1. a-SiO2/a-HfO2 heterostructure with a ternary oxide interlayer of 50 cation% In and 50 cation% P: ML-r2SCAN (remark: a learned potential made the glass; this method failed a lab check; the HfO2 is largely crystalline) change in threshold voltage -0.257 V